Surrogate-model predictions

- CuAu-I ordered InGaAs2 in P-4m2, Mg_In-H_i complex, an ordered alloy: surrogate HSE06 binding energy (positive if they attract) (between neutral defects) 1.17 eV
- wurtzite AlN, nearest-neighbor pair of a Cr_i interstitial and a zinc atom occupying an aluminum site: ML-estimated HSE06 association energy for Zn_Al(-1) + Cr_i(0) → Zn_Al–Cr_i(-1) 0.4 eV
- monoclinic ZrO2 in P21/c, Ag_Zr-Ba_Zr complex: estimated HSE06 (remark: shallow levels aren't counted) depth of the -3/-5 level below the CBM 2.62 eV
- SiC in P63mc, As migration by the vacancy mechanism, 4H, on C's site, paired with a vacancy of C, charge -2: surrogate r2SCAN migration barrier 3.42 eV